Estimates from a network trained on simulations for known or invented materials.

SrSnO3/KTaO3 interface, coherently strained to (001)-oriented K0.5Ag0.5Ta0.75Sb0.25O3
functional: an ML model of a dielectric-dependent hybrid + SOC
remark: this method failed a lab check
hole barrier from the first layer into the second: -0.44 eV

trigonal Ca2Sr7Sb2Te6 [P-3m1, no. 164], neutral Te monovacancy, Te-rich chemical potentials
functional: ML-r2SCAN+rVV10
formation energy: 4.64 eV

Al2TiO5 [Pnma]
functional: ML-r2SCAN, quasi-harmonic to first order
mean linear thermal expansion at 300 K by r2SCAN: 4.9 10⁻⁶/K

ScTaO4(010)/As2S3(010) junction
functional: ML-r2SCAN+rVV10 with HSE06 band edges
valence offset (film less substrate): -1.70 eV

monoclinic MnCuTlTe2Se [P2_1/m, no. 11]
functional: ML-r2SCAN+rVV10
plasma frequency: 2.53 eV

C49 hafnium digermanide, Ge vacancy migration, path: the easiest
functional: ML-r2SCAN on a learned potential's paths
migration barrier: 0.26 eV

tetragonal Y4CaSe5 [I4/m, no. 87]
functional: ML-r2SCAN+rVV10
remark: without LO-TO splitting
highest zone-center phonon frequency: 230 cm⁻¹

amorphous SiO2/HfO2 with an oxide layer of 50% Ba and 50% Te
functional: ML-r2SCAN meta-GGA
remark: a learned potential made the glass; this method failed a lab check; the HfO2 is largely crystalline
threshold shift: -1.040 V